Neural-network predictions for real and hypothetical materials (not simulated directly):

formula, space group, system, functional, remark, result
Cl2NbPb2S5Ta2, P-6m2, -, ML-r2SCAN+rVV10, -, plasma frequency ω_p 1.9 eV
C12Ge6LaSc9, R-3m, (10-11) surface, ML-DFT (r2SCAN), -, specific surface energy 1.5 J m⁻²
InPd6Pt, P2_1/m, -, ML-PBEsol with spin–orbit coupling, -, electron-phonon resistivity at 300 K 22 μΩ cm
Ga2OSc4, P2_1/m, -, ML-DFT (PBEsol), -, shear modulus 38 GPa
film of AuCu3 on 3C-SiC(110), -, -, ML-r2SCAN with HSE06 band edges, this method failed a lab check, electron barrier height 0.6 eV
CuHg2InTe4, P2221, temperature: 300, ML-DFT (r2SCAN), -, direction-averaged phonon thermal conductivity of the isotopically pure crystal at 300 K from the Boltzmann transport equation with r2SCAN 0.9 W/(m·K)
Ca7N9SbSn2, P2_1/m, "neutral vacant N site, N-rich regime", ML-DFT (r2SCAN), -, formation energy 1.1 eV
CuP2SbSe6, R-3, 300 K, ML-r2SCAN+rVV10, -, isotopically pure lattice thermal conductivity 0.9 W/(m·K)
Bi3O28Pd7Te18, C2/m, -, ML-hybrid DFT (HSE06), -, predicted band-gap energy 0.0 eV
Bi2S2Se, R-3m, interstitial Li, "an ML model of the study of a defect (r2SCAN+rVV10, against HSE06's band edges)", further charges may be stable, "defect formation energy E_f (E_F at midgap, most favorable chemical potentials) -0.1 eV"
Rh(001) on AlN(10−10) (wurtzite structure), -, -, ML-r2SCAN+rVV10 with HSE06 band edges, -, electron barrier height 3.4 eV
SSeZr2, Cmcm, (1 0 0) surface, ML-DFT (r2SCAN), -, workfunction 3.5 eV
Ca3Ge2Sr, Pmc2_1, -, ML-DFT (r2SCAN), -, static dielectric constant ε_0 25
Hg2Y, Imma, (0 0 1) surface, ML-DFT (r2SCAN), -, workfunction 3.6 eV
La2O4Sr, Pnma, "Sr vacancy hopping, ion charge: 2, path: the easiest", ML-r2SCAN on a learned potential's paths, -, diffusion energy barrier 0.8 eV
Sb2Te(0001) on top of TaON(11-1), -, -, ML-r2SCAN+rVV10, this method failed a lab check, ideal work of separation 0.4 J m⁻²